Surrogate-model predictions

We ran ML-r²SCAN+rVV10 on TiSi2(010) [Fddd] covered by cubic SrHg(111) and found that its work of separation is 1.64 J/m².
We ran ML-r²SCAN+rVV10 on Pnma PrScO3(100) on Fd-3m Co3O4(110) and found that its work of separation is 2.84 J/m².
We ran ML-r²SCAN+rVV10 on V(110) deposited on TaB(101) (remark: this method has passed no lab check, and failed one on pairs that react) and found that its work of separation is 4.74 J/m².
When P4/nmm ThOTe(001) on Pm-3m RbCaF3(100) is calculated with ML-r²SCAN+rVV10, the work of separation is 0.26 J/m².
We ran ML-r²SCAN+rVV10 on trigonal MgAl2C2(0001) covered by trigonal CaZn2P2(0001) and found that its work of separation is 1 J/m².
We ran ML-r²SCAN+rVV10 on tetragonal Bi2MgO6(110) covered by cubic Nb3Al2C(110) (remark: this method failed a lab check: work of separation) and found that its work of separation is 7.02 J/m².
We ran ML-r²SCAN+rVV10 on Pnma SrCO3(100) on P63/mmc K3As(0001) and found that its work of separation is 0.46 J/m².
When P4/nmm BaHBr(001) on P42/mnm ZnSb2O6(100) is calculated with ML-r²SCAN+rVV10, the work of separation is 0.78 J/m².
When Pnma Sr3GeO(010) on C2/c LuNbO4(010) is calculated with ML-r²SCAN+rVV10, the work of separation is 1.16 J/m².
We ran ML-r²SCAN+rVV10 on Pnma PtSi(100) on Fm-3m PaAs(100) and found that its work of separation is 2.25 J/m².
We ran ML-r²SCAN+rVV10 on orthorhombic AlInN2(110) [wurtzite (10-10)] covered by trigonal Ni2In3(10-10) (remark: this method failed a lab check: work of separation) and found that its work of separation is 1.94 J/m².
When orthorhombic AlGaN2(010) [wurtzite (10-10)] covered by cubic PrMg2(111) is calculated with ML-r²SCAN+rVV10 (remark: this method failed a lab check: work of separation), the work of separation is 2.64 J/m².
When P63mc CdBr2(0001) [4H polytype] on F-43m InP(111)B is calculated with ML-r²SCAN+rVV10, the work of separation is 0.2 J/m².
We ran ML-r²SCAN+rVV10 on C2 BaTi2O5(10-1) on C2/m Y2Si2O7(110) and found that its work of separation is 1.41 J/m².
We ran ML-r²SCAN+rVV10 on tetragonal TiAlN2(001) [rock salt (100)] covered by orthorhombic Y3Ge5(001) and found that its work of separation is 2.34 J/m².
When Pm-3n V3Sn(110) on Fm-3m Al(111) is calculated with ML-r²SCAN+rVV10, the work of separation is 4.6 J/m².
We ran ML-r²SCAN+rVV10 on Pb(111) deposited on Zr-terminated SrZrO3(010) (remark: this method failed a lab check: a work of adhesion's change between two substrates) and found that its work of separation is 0.62 J/m².
When Pnnm NiSb2(110) on Pm-3m SrTiO3(100) is calculated with ML-r²SCAN+rVV10 (remark: this method failed a lab check: work of separation), the work of separation is 1.02 J/m².
We ran ML-r²SCAN+rVV10 on Rh(001) deposited on Mo2N(001) (remark: this method has passed no lab check, and failed one on pairs that react) and found that its work of separation is 4.34 J/m².
When rhombohedral CaCO3(10-14) covered by cubic Cu3NbS4(100) is calculated with ML-r²SCAN+rVV10, the work of separation is 0.64 J/m².
We ran ML-r²SCAN+rVV10 on R-3m RbTbSe2(10-14) on R-3c NaNO3(10-11) and found that its work of separation is 0.43 J/m².
When tetragonal CdZnTe2(112) [zincblende (110)] covered by orthorhombic V3B4(001) is calculated with ML-r²SCAN+rVV10 (remark: this method failed a lab check: work of separation), the work of separation is 1.94 J/m².
We ran ML-r²SCAN+rVV10 on cubic GaN(110) covered by tetragonal AlInP2(100) [zincblende (110)] and found that its work of separation is 1.85 J/m².
We ran ML-r²SCAN+rVV10 on orthorhombic CrB4(101) covered by tetragonal Mo2B(001) and found that its work of separation is 5.39 J/m².
When orthorhombic Sr2PdO3(001) covered by orthorhombic Sr2Si(001) is calculated with ML-r²SCAN+rVV10, the work of separation is 0.91 J/m².
When cubic GaN(100) covered by tetragonal YSi2(001) is calculated with ML-r²SCAN+rVV10 (remark: this method failed a lab check: work of separation), the work of separation is 3.49 J/m².
We ran ML-r²SCAN+rVV10 on cubic Cr(100) covered by rhombohedral Bi(0001) and found that its work of separation is 1.49 J/m².
We ran ML-r²SCAN+rVV10 on Bi(0001) deposited on N-terminated MoN(11−20) (remark: this method has passed no lab check, and failed one on pairs that react) and found that its work of separation is 0.52 J/m².
When orthorhombic ZrSi2(010) covered by cubic HfMo2(100) is calculated with ML-r²SCAN+rVV10, the work of separation is 5.17 J/m².
We ran ML-r²SCAN+rVV10 on cubic ZnTe(111)B covered by rhombohedral Al4C3(0001) and found that its work of separation is 0.22 J/m².
We ran ML-r²SCAN+rVV10 on orthorhombic TaB(001) covered by tetragonal Gd2BiO2(101) and found that its work of separation is 2.21 J/m².
We ran ML-r²SCAN+rVV10 on monoclinic ZrSe3(001) covered by rhombohedral Bi2GeTe4(0001) and found that its work of separation is 0.29 J/m².